Predictions of a model fitted to DFT for materials that may not exist.

ML-r²SCANh run on NbAlLaKO6 (space group #216) finished: electronic permittivity = 4.40
ML-r²SCAN run on CsKNaBP2 (space group P4/nmm) finished: electronic permittivity = 4.21
ML-r²SCAN and r²SCAN+rVV10 run on tellurium(II) oxide (TeO) (space group #1) finished: electronic permittivity = 8.5
ML-r²SCAN run on In2Mg3Ge3O12 (space group #230) finished: electronic permittivity by r2SCAN = 3.44
ML-r²SCAN run on Ta2MgCa3Li6N8 (space group #6) finished: electronic permittivity by r2SCAN = 5.06
ML-HSE run on LiAt (space group Fm-3m) finished: electronic permittivity = 4.52
ML-HSE run on Hg2GeO4 (space group Pnma) finished: electronic permittivity = 4.10
ML-PBEsol+U run on GaFeBi2O6 (space group #14) finished: electronic permittivity = 8.1
ML-PBE0 run on SnHfKF7 (space group #62) finished: electronic permittivity = 2.45
ML-r²SCAN run on ZnNaCsS2 (space group #15) finished: electronic permittivity by r2SCAN = 3.85
ML-r²SCAN run on Os2Ir3Al3ZrHf2 (space group #82) finished: electronic permittivity = 21.9
ML-r²SCAN+U and HSE06 run on VCl2F2 (space group #13) finished: electronic permittivity = 3.37